# Surrogate-model predictions for possibly hypothetical materials

compound & symmetry & case & functional & heat of solution from its element [eV] \\
\hline
Cr & Im-3m & dilute Si solute & ML-DFT-r2SCAN & -0.51 \\
Nb & Im-3m & dilute Au solute & ML-DFT-r2SCAN & -0.66 \\
fcc copper & - & Mg in dilute solid solution & ML-DFT-r2SCAN & 0.07 \\
bcc elemental silver & - & Cr in dilute solid solution & ML-DFT-r2SCAN & 0.74 \\